Q: What does ML-r²SCAN+rVV10 give for monoclinic Cu₃Ta₂₂S₃₆ (010) (space group No. 8)?
A: The work function φ is 4.7 eV.

Task: estimate the ML-DFT (r2SCAN) result for cubic V₇Re (space group No. 200).
Answer: modulus of elasticity in shear 50 GPa

Q: What does ML-r²SCAN+rVV10 give for amorphous Si–Li–P–O (19.9 at.% Si, 8.3 at.% Li, 8 at.% P and 63.8 at.% O) (remark: a learned potential made the glass)?
A: The energy of formation from the elements is -2.7 eV atom⁻¹.

Q: What does ML-hybrid DFT (HSE06) give for NaErMo2O8 (space group I-4)?
A: The E_form is -2.5 eV atom⁻¹.

Q: What does ML-r²SCAN+rVV10 with HSE06 band edges give for monolayer α-In2Se3 (octahedral In down) on RuO2(110) (remark: this method failed a lab check)?
A: The electron barrier height is 0.1 eV.

Q: What does ML-DFT (r2SCAN) give for monoclinic YAg₃As₂Se₆S₂ (001) (space group No. 15) (from the bulk band edges)?
A: The ionization energy is 5.7 eV.

Task: estimate the ML-r²SCAN+rVV10 with HSE06 band edges result for the cubic ZnS (110)/orthorhombic MgSiN₂ (010) interface.
Answer: VBM of ZnS relative to MgSiN₂ 0.7 eV

Q: What does ML-DFT (r2SCAN) give for Na2CuPbF6 (space group P21/c)?
A: The effective mass of a hole (m*h) is 5 m₀.

Q: What does ML-DFT (r2SCAN) give for monoclinic Li₇TmMg₃ (space group No. 8)?
A: The unscreened plasma frequency ωp from the r²SCAN functional is 4.4 eV.

Q: What does ML-r²SCAN with HSE06 band edges give for Dy on In's site in CsInSb4 (space group Fdd2) (in the growth that favours it most) (remark: further charges may be stable)?
A: The E_form (EF at midgap) is 1.3 eV.

Task: estimate the ML-r²SCAN+rVV10 result for amorphous ZnSbTeS (atomic ratio Zn:Sb:Te:S = 13:37:22:28) (remark: a learned potential made the glass).
Answer: energy of formation from the elements -0.2 eV atom⁻¹

Task: estimate the ML model of a dielectric-dependent hybrid + spin-orbit coupling result for the KNbO₃/LaAl₀.₂₅Y₀.₇₅O₃ heterojunction on a (001) KTaO₃ substrate (remark: this method failed a lab check).
Answer: VBM of KNbO₃ relative to LaAl₀.₂₅Y₀.₇₅O₃ 0.1 eV

Task: estimate the ML-HSE06 + spin-orbit coupling result for In0.5Al0.25Ga0.25As/Zn0.5625Cd0.4375S0.625Se0.375 on InP(001) (remark: this method failed a lab check).
Answer: CBM of Zn₀.₅₆₂₅Cd₀.₄₃₇₅S₀.₆₂₅Se₀.₃₇₅ relative to In₀.₅Al₀.₂₅Ga₀.₂₅As 0.1 eV

Task: estimate the ML-hybrid DFT (HSE06) result for orthorhombic Sm₃GaO₆ (space group No. 58) (remark: 4f levels left out).
Answer: predicted band gap 4.9 eV

Q: What does ML-DFT (r2SCAN) give for a neutral nitrogen vacancy (V_N) in monoclinic La₂HfN₃ (space group No. 15) (μ_N at the N-rich limit)?
A: The formation energy E_f is 3.8 eV.

Q: What does ML-DFT (r2SCAN) give for tetragonal chromium monosilicide (space group No. 129)?
A: The room-temperature resistivity is 22 μΩ cm.